Neural-network predictions for possibly hypothetical materials (not first-principles results)

Formula & Symmetry & Case & Method & E$_{sol}$ relative to the pure solute element [eV] \\
\hline
Ag & - & dilute W impurity & ML-DFT (r2SCAN) & 3.4 \\
Si & Im$\bar{3}$m & dilute Ge impurity & ML-DFT (r2SCAN) & 0.4 \\
Pt & - & dilute Cr impurity & ML-DFT (r2SCAN) & -1.5 \\
ω-Ti & - & dilute Al impurity & ML-DFT (r2SCAN) & -0.9 \\
Zr & P6$_{3}$/mmc & dilute Hf impurity & ML-DFT (r2SCAN) & 0.1 \\
Au & - & dilute Mo impurity & ML-DFT (r2SCAN) & 1.4 \\
β-Th & - & dilute Au impurity & ML-DFT (r2SCAN) & -0.7 \\
In & Fm$\bar{3}$m & dilute Cr impurity & ML-DFT (r2SCAN) & 0.8 \\